Output of a DFT surrogate for real and hypothetical materials (not first-principles results):

cubic Cs2ThAt6 (Fm-3m, No. 225) by ML-r²SCAN (remark: without LO-TO splitting) -> highest-frequency Γ mode without LO–TO splitting 139 cm-1
Al0.9375Ga0.0625Sb/In0.125Al0.875As on GaAs(110) by ML-HSE06 + spin-orbit coupling (remark: this method failed a lab check) -> conduction-band offset (In0.125Al0.875As minus Al0.9375Ga0.0625Sb) 0.32 eV
amorphous SiO2/HfO2 with a dipole layer of Be oxide (10.9×10¹⁴ cations/cm²) by ML-r²SCAN (remark: a learned potential made the glass; this method failed a lab check; the HfO2 is largely crystalline) -> ΔV_T 0.054 V
monoclinic Sr2La2Au (C2/c, No. 15), (Au_La + La_Au) defect complex, charge: 0 by ML-r²SCAN -> swap energy ΔE_swap for two nearby atoms 1.36 eV
monoclinic Cs2HfTe3 (P2_1/m, No. 11) by ML-r2SCAN+rVV10 -> compression modulus 18.4 GPa
Ba2MnV2O8(OH) (P21/m) by ML-r2SCAN+U -> modulus of elasticity in shear 36.2 GPa
BaHfF6 (R-3m) by ML-r²SCAN -> effective mass of holes 3.22 m0
cubic SrMnO3 (Pm-3m, No. 221), (Sr_Mn + Mn_Sr) defect complex, charge: 0 by ML-r²SCAN -> swap energy ΔE_swap for two nearby atoms 7.38 eV